According to ML-r2SCAN meta-GGA, a-Zn0.67W0.19In0.14O1.45 (remark: a learned potential made the glass) has a static dielectric constant of 15.
At the ML-r2SCAN meta-GGA level, a-Zn0.41W0.26Ge0.26Si0.07O1.85 (remark: a learned potential made the glass) shows a static dielectric constant of 10.